# Properties predicted by machine learning for known or invented materials (not simulated directly)

1. Ba3CaAlGe3N7 (P1): ML-DFT (r2SCAN) effective mass of a hole (m*h) 1.45 m_e
2. CsRbSi4O9 (P63): ML-r2SCAN, averaged at 300 K, over all directions avg. mh* 3.8 m_e
3. Ra2GdMoO6 (I4/mmm): ML-r2SCAN+U effective mass of a hole (m*h) 4.0 m_e
4. cubic Mg31O32Ti (Pm-3m): ML-DFT (r2SCAN) effective mass of a hole (m*h) 33 m_e
5. SnCu2S2 (Pnma): ML-HSE06 with spin-orbit coupling where it matters, averaged at 300 K, over all directions average effective mass of holes with the HSE06 hybrid functional 0.66 m_e
6. tetragonal La2O6Te (I-42m): ML-DFT (r2SCAN) effective mass of a hole (m*h) 4.3 m_e
7. monoclinic KO2Sb (C2/c): ML-DFT (r2SCAN) effective mass of a hole (m*h) 1.71 m_e
8. monoclinic CsFe4K3O16Si4 (P21): ML-r2SCAN+rVV10 effective mass of a hole (m*h) 16.7 m_e
9. monoclinic AuBiRb2S4 (P2/m): ML-DFT (r2SCAN) effective mass of a hole (m*h) 1.02 m_e
10. Li4Ge9Te20 (C2): ML-DFT (r2SCAN) effective mass of a hole (m*h) 1.09 m_e
11. monoclinic As3O13P3Zn (P21): ML-r2SCAN+U effective mass of a hole (m*h) 4.3 m_e
12. orthorhombic F2Pb2S3Sn (Pnma): ML-DFT (r2SCAN) effective mass of a hole (m*h) 1.11 m_e
13. BaAc2Mn4CdS9 (Cmmm): ML-r2SCAN, averaged at 300 K, over all directions avg. mh* 1.64 m_e
14. cubic AlH6LiSr (F-43m): ML-DFT (r2SCAN) effective mass of a hole (m*h) 0.82 m_e
15. rhombohedral Cl8Li5Rb3 (R-3m): ML-DFT (r2SCAN) effective mass of a hole (m*h) 2.31 m_e
16. beta-dirubidium oxalate: ML-DFT (r2SCAN) effective mass of a hole (m*h) 4.8 m_e